Surrogate-model predictions

P-31m CaSb2O6(10-11) on P63/mmc InSe(0001) / ML-predicted r2SCAN+rVV10 / work of separation: 0.3 J/m2
bismuth ruthenate (111) [Fd-3m] deposited on lead fluoride (111) [Fm-3m] / ML-predicted r2SCAN+rVV10 (remark: this method failed a lab check: work of separation) / work of separation: 0.9 J/m2
Sr3P4(010) [Fdd2] deposited on CaGe2O5(10-1) [P-1] / ML-predicted r2SCAN+rVV10 / work of separation: 1.3 J/m2
P-3m1 Ta2C(0001) on P4/nmm SrTiN2(001) / ML-predicted r2SCAN+rVV10 (remark: this method failed a lab check: work of separation) / work of separation: 1.2 J/m2
Al(001) on Zr-ended SrZrO3(101) (orthorhombic perovskite structure) / ML-predicted r2SCAN+rVV10 (remark: this method failed a lab check: a work of adhesion's change between two substrates) / work of separation: 1.4 J/m2
Ir2Si(001) [Pnma] deposited on boron subarsenide (01-12) [R-3m] / ML-predicted r2SCAN+rVV10 (remark: this method failed a lab check: work of separation) / work of separation: 3.1 J/m2
interface between silver(001) and C-terminated tungsten carbide (0001) (tungsten carbide structure) / ML-predicted r2SCAN+rVV10 (remark: this method has passed no lab check, and failed one on pairs that react) / work of separation: 2.6 J/m2
interface between copper(001) and magnesium titanate (0001) (ilmenite structure) / ML-predicted r2SCAN+rVV10 (remark: this method failed a lab check: a work of adhesion's change between two substrates) / work of separation: 0.9 J/m2
Hf5Si3(10-10) [P6_3/mcm] deposited on yttrium sesquicarbide (100) [I-43d] / ML-predicted r2SCAN+rVV10 / work of separation: 3.2 J/m2
I4/mmm HfH2(112) on P4/nmm Ta2Se(001) / ML-predicted r2SCAN+rVV10 / work of separation: 1.3 J/m2
germanium telluride (111) [Fm-3m] deposited on beryllium oxide (11-20) [P6_3mc] / ML-predicted r2SCAN+rVV10 / work of separation: 0.3 J/m2
magnesium(10-11) [P6_3/mmc] deposited on manganese antimonide (10-10) [P6_3/mmc] / ML-predicted r2SCAN+rVV10 / work of separation: 1.5 J/m2
Ti2AlC(0001) [P6_3/mmc] deposited on boron nitride (110) [F-43m] / ML-predicted r2SCAN+rVV10 (remark: this method failed a lab check: work of separation) / work of separation: 3.8 J/m2
dititanium nitride (110) [P4_2/mnm] deposited on CsHgF3(100) [Pm-3m] / ML-predicted r2SCAN+rVV10 (remark: this method failed a lab check: work of separation) / work of separation: 4.8 J/m2
platinum silicide (100) [Pnma] deposited on copper aluminum ditelluride (001) [I-42d] / ML-predicted r2SCAN+rVV10 (remark: this method failed a lab check: work of separation) / work of separation: 1.5 J/m2
tungsten(100) [Im-3m] deposited on zirconium diboride (10-11) [P6/mmm] / ML-predicted r2SCAN+rVV10 / work of separation: 4.8 J/m2